{"compound": "PdNb4", "space_group": "I4/m, tetragonal", "system": "(130) slab", "method": "ML-DFT (r2SCAN)", "OOH adsorption energy using the regularized-restored SCAN (r²SCAN) functional [eV]": 1.7}
{"compound": "TlCuHfTe3", "space_group": "Cmcm, orthorhombic", "system": "(010) slab, from the bulk band edges", "method": "ML-DFT (r2SCAN)", "ionization energy [eV]": 3.6}
{"compound": "Hg2Ba2TeSe3", "space_group": "C2, monoclinic", "system": "(30-1) slab", "method": "ML-r²SCAN+rVV10", "ionization energy [eV]": 4.9}
{"compound": "CsMo6S8", "space_group": "R-3, rhombohedral", "method": "ML-hybrid DFT (HSE06)", "estimated E_gap [eV]": 0.0}
{"compound": "amorphous B50Fe33Si17 oxynitride with 35% N", "method": "ML-r²SCAN+rVV10", "remark": "a learned potential made the glass", "Young's modulus of elasticity [GPa]": 83}
{"compound": "Al5In10P9S9", "space_group": "P1, triclinic", "system": "point defect S_P, in the growth regime where the defect forms most readily", "method": "ML-r²SCAN with HSE06 band edges", "remark": "further charges may be stable", "defect formation energy E^f for a mid-gap Fermi level [eV]": 0.1}
{"compound": "ScTiFe4Ge2", "space_group": "P4/mmm, tetragonal", "system": "(100) slab", "method": "ML-RPBE", "DFT-RPBE adsorption energy E_ads of N [eV]": -1.8}
{"compound": "KMgSiO3(OH)", "space_group": "P21, monoclinic", "method": "ML-DFT (r2SCAN)", "conduction-band effective mass [mₑ]": 0.5}
{"compound": "amorphous Si86La14 oxide", "method": "ML-r²SCAN with HSE06's shift", "remark": "a learned potential made the glass; this method failed a lab check", "estimated Tauc gap [eV]": 6.6}
{"compound": "CuTiS2", "space_group": "I-42d, tetragonal", "system": "single Cu ↔ Ti site swap, charge: 0", "method": "ML-DFT (r2SCAN)", "energy cost of swapping two nearby atoms [eV]": 1.2}
{"compound": "MgY2GeN4", "space_group": "Pmn21, orthorhombic", "system": "(010) slab", "method": "ML-DFT (r2SCAN)", "ionization energy [eV]": 3.4}
{"compound": "HfGaCoGe", "space_group": "I-4m2, tetragonal", "system": "(1110) slab", "method": "ML-DFT (r2SCAN)", "specific surface energy [J/m²]": 1.4}